Crystal, Symmetry, Case, Functional, Remark, Result
(107)-oriented EuAu2Ge2 surface, #139, -, ML-r2SCAN meta-GGA, -, surface energy γ 0.8 J/m²
Ga4Ru4O13, Pmma, "neutral O vacancy, O-rich", ML-r2SCAN meta-GGA, -, E_form 3.6 eV
Ca3NiPd, #12, -, ML-r2SCAN meta-GGA, -, plasma frequency ωp 2.8 eV
"a-S-Ge-Sb (22 at.% Ge and 6 at.% Sb, balance S)", -, -, ML-r2SCAN+rVV10, a learned potential made the glass, formation energy E_f -0.2 eV per atom